At the ML-r2SCAN+rVV10 level, Pt3Si(10-1) (C2/m) with a LaScO3(001) (Pnma) overlayer (remark: this method failed a lab check) shows a W_sep of 1.9 J/m². At the ML-RPBE level, the (131) surface of Rb2KU2O7 in Cmcm shows a hydrogen adsorption energy calculated with the RPBE functional of -0.4 eV.